# Values estimated by a neural network for known or invented materials (not calculations)

| compound | space group | functional | result |
|---|---|---|---|
| YBi3Te2S4 | F-43m, cubic | ML-HSE | clamped-ion dielectric permittivity ε(∞) 10.9 |
| Si3C3N8 | P31c, trigonal | ML-r²SCAN | clamped-ion dielectric permittivity ε(∞) 3.25 |
| CsCd4As3 | P4/mmm, tetragonal | ML-r²SCAN | electronic dielectric permittivity εel (r2SCAN meta-GGA) 10.6 |
| Ca3NbCu3Sb6O22 | C2/c | ML-r²SCAN | electronic dielectric permittivity εel (r2SCAN meta-GGA) 4.95 |
| RbVOF3 | Pbam, orthorhombic | ML-r²SCAN+U and HSE06 | clamped-ion dielectric permittivity ε(∞) 2.36 |
| Y3NbO7 | P-1, triclinic | ML-HSE | clamped-ion dielectric permittivity ε(∞) 4.20 |
| Sc3AgO6 | P2/m, monoclinic | ML-r²SCAN | clamped-ion dielectric permittivity ε(∞) 6.12 |
| In2Se5 | P-1, triclinic | ML-r²SCAN and r²SCAN+rVV10 | clamped-ion dielectric permittivity ε(∞) 8.1 |
| LiTl3SeCl8 | C2 | ML-HSE | clamped-ion dielectric permittivity ε(∞) 3.85 |
| CdBi4Se7 | Cm | ML-HSE | clamped-ion dielectric permittivity ε(∞) 13.9 |
| Ba2OS | P4/nmm, tetragonal | ML-r²SCAN and r²SCAN+rVV10 | clamped-ion dielectric permittivity ε(∞) 4.23 |
| GaAl3Te6 | P21, monoclinic | ML-r²SCAN and r²SCAN+rVV10 | clamped-ion dielectric permittivity ε(∞) 7.43 |
| Cu2BeGeTe3S | Cm, monoclinic | ML-r²SCAN | electronic dielectric permittivity εel (r2SCAN meta-GGA) 12.7 |
| Si7As5 | P2/m, monoclinic | ML-r²SCAN | clamped-ion dielectric permittivity ε(∞) 8.7 |
| LiSmS2 | R-3m, rhombohedral | ML-HSE | clamped-ion dielectric permittivity ε(∞) 5.33 |
| Mg14CaZnO16 | P4/mmm, tetragonal | ML-HSE | clamped-ion dielectric permittivity ε(∞) 3.07 |
| InS (indium(II) sulfide) | C2/m, monoclinic | ML-r²SCAN and r²SCAN+rVV10 | clamped-ion dielectric permittivity ε(∞) 7.77 |
| La2Si2O7 | P-1 | ML-r²SCAN | clamped-ion dielectric permittivity ε(∞) 3.40 |
| C11H14N4O5 | P-1, triclinic | ML-HSE | clamped-ion dielectric permittivity ε(∞) 2.83 |
| BiZn2O2(AsO4) | Pnma | ML-HSE | clamped-ion dielectric permittivity ε(∞) 3.81 |
| Na3Mg3GaSb4 | P21212, orthorhombic | ML-HSE | clamped-ion dielectric permittivity ε(∞) 9.0 |
| Ca2ZnO3 | P-3m1, trigonal | ML-HSE | clamped-ion dielectric permittivity ε(∞) 3.71 |
| KCdSbO3 | Ibca, orthorhombic | ML-r²SCAN | electronic dielectric permittivity εel (r2SCAN meta-GGA) 3.66 |
| NiHf(BO3)2 | R-3c, rhombohedral | ML-r²SCAN | clamped-ion dielectric permittivity ε(∞) 3.75 |
| Pb3Y14O24 | C2 | ML-HSE | clamped-ion dielectric permittivity ε(∞) 4.04 |
| Cs2VBr5Cl | Fmm2, orthorhombic | ML-HSE | clamped-ion dielectric permittivity ε(∞) 3.80 |
| Na2CsAlF6 | P21/c, monoclinic | ML-HSE | clamped-ion dielectric permittivity ε(∞) 1.94 |
| NdAlSiO4 | Pmmn, orthorhombic | ML-r²SCAN | electronic dielectric permittivity εel (r2SCAN meta-GGA) 4.49 |
| K3Lu(AsO4)2 | Pna21 | ML-r²SCAN | clamped-ion dielectric permittivity ε(∞) 2.77 |
| CaH2 (calcium dihydride) | Pnma, orthorhombic | ML-HSE | clamped-ion dielectric permittivity ε(∞) 4.03 |
| Li5TaV2Ge2O12 | P21/c | ML-HSE | clamped-ion dielectric permittivity ε(∞) 3.74 |
| ZnBeSe2 | P3m1, trigonal | ML-HSE | clamped-ion dielectric permittivity ε(∞) 5.79 |